Machine-learning estimates, not calculations

Compound & Functional & Remark & Result \\
\hline
dinickel germanide (100) [Pnma]/tellurium dioxide (101) [P41212] stack & surrogate r2SCAN+rVV10 & this method failed a lab check: work of separation & work per unit area to separate the interface into two free surfaces 0.82 J/m² \\
Zr(0001) on SiC(11−20) (4H structure) & surrogate r2SCAN+rVV10 & this method failed its lab check & reversible work per unit area to separate the interface into two free surfaces 4.15 J/m² \\
calcium stannate (10-14) [R-3]/strontium pyrotantalate (010) [Cmcm] stack & surrogate r2SCAN+rVV10 & - & work per unit area to separate the interface into two free surfaces 1.17 J/m² \\
Ni(111) on SrF2(110) (fluorite structure) & surrogate r2SCAN+rVV10 & this method failed a lab check: a work of adhesion's change between two substrates & reversible work per unit area to separate the interface into two free surfaces 0.53 J/m² \\
bismuth oxychloride (001) [P4/nmm]/Li2AgSb(110) [F-43m] stack & surrogate r2SCAN+rVV10 & - & work per unit area to separate the interface into two free surfaces 0.52 J/m² \\
V3B4(001) [Immm]/copper gallium sulfide (110) [I-42d] stack & surrogate r2SCAN+rVV10 & this method failed a lab check: work of separation & work per unit area to separate the interface into two free surfaces 2.51 J/m² \\
copper(100) [Fm-3m]/Ag2BaSnSe4(001) [I222] stack & surrogate r2SCAN+rVV10 & this method failed a lab check: work of separation & work per unit area to separate the interface into two free surfaces 1.44 J/m² \\
hafnium nitride (110) with a palladium(001) overlayer & surrogate r2SCAN+rVV10 & this method has passed no lab check, and failed one on pairs that react & reversible work per unit area to separate the interface into two free surfaces 4.66 J/m² \\
Cmcm BaPd(010) on P63/mmc Ti2GaN(10-11) & surrogate r2SCAN+rVV10 & - & work per unit area to separate the interface into two free surfaces 1.33 J/m² \\
Nb3Si2(110) [P4/mbm]/tantalum hemicarbide (0001) [P-3m1] stack & surrogate r2SCAN+rVV10 & - & work per unit area to separate the interface into two free surfaces 4.87 J/m² \\
rhenium(0001) [P63/mmc]/lead titanate (100) [Pm-3m] stack & surrogate r2SCAN+rVV10 & this method failed a lab check: work of separation & work per unit area to separate the interface into two free surfaces 1.96 J/m² \\
platinum silicide (011) [Pnma]/YbHg(111) [Pm-3m] stack & surrogate r2SCAN+rVV10 & - & work per unit area to separate the interface into two free surfaces 2.33 J/m² \\
Im-3m W(100) on Pm-3m MgPd(100) & surrogate r2SCAN+rVV10 & - & work per unit area to separate the interface into two free surfaces 5.15 J/m² \\
platinum(100) [Fm-3m]/silver aluminum telluride (103) [I-42d] stack & surrogate r2SCAN+rVV10 & this method failed a lab check: work of separation & work per unit area to separate the interface into two free surfaces 3.07 J/m² \\
Pnma Cr3C2(001) on R-3m Ge4As2Te7(0001) & surrogate r2SCAN+rVV10 & this method failed a lab check: work of separation & work per unit area to separate the interface into two free surfaces 2.21 J/m² \\
Fm-3m LaSe(100) on I4/mmm TiAl3(101) & surrogate r2SCAN+rVV10 & - & work per unit area to separate the interface into two free surfaces 1.38 J/m² \\
Cmcm BaPd(010) on Pmmn Cu3Sn(001) & surrogate r2SCAN+rVV10 & - & work per unit area to separate the interface into two free surfaces 1.24 J/m² \\
gallium phosphate (01−12) with a CuAu(101) overlayer & surrogate r2SCAN+rVV10 & this method failed a lab check: a work of adhesion's change between two substrates & reversible work per unit area to separate the interface into two free surfaces 0.84 J/m² \\
platinum(II) sulfide (101) [P42/mmc]/Ba4As2O(001) [I4/mmm] stack & surrogate r2SCAN+rVV10 & - & work per unit area to separate the interface into two free surfaces 1.24 J/m² \\
Hf3Al3C5(0001) [P63/mmc]/BaCu2O2(001) [I41/amd] stack & surrogate r2SCAN+rVV10 & this method failed a lab check: work of separation & work per unit area to separate the interface into two free surfaces 2.34 J/m² \\
Zr3Ge(100) [P42/n]/copper niobium selenide (100) [P-43m] stack & surrogate r2SCAN+rVV10 & this method failed a lab check: work of separation & work per unit area to separate the interface into two free surfaces 2.06 J/m² \\
Ba4As2O(001) [I4/mmm]/Ba2ZrS4(001) [I4/mmm] stack & surrogate r2SCAN+rVV10 & - & work per unit area to separate the interface into two free surfaces 0.95 J/m² \\
titanium monosilicide (110) with a cerium(001) overlayer & surrogate r2SCAN+rVV10 & this method has passed no lab check, and failed one on pairs that react & reversible work per unit area to separate the interface into two free surfaces 2.46 J/m² \\
zinc telluride (111)B [F-43m]/barium triselenide (100) [P-421m] stack & surrogate r2SCAN+rVV10 & - & work per unit area to separate the interface into two free surfaces 0.49 J/m² \\